Estimated by a model fitted to DFT

| Compound | Theory | Remark | Interfacial work of separation [J/m²] |
|---|---|---|---|
| Pm-3m NbIr3(110) on C2/c Nb2O5(100) | ML-estimated r²SCAN+rVV10 | this method failed a lab check: work of separation | 2.31 |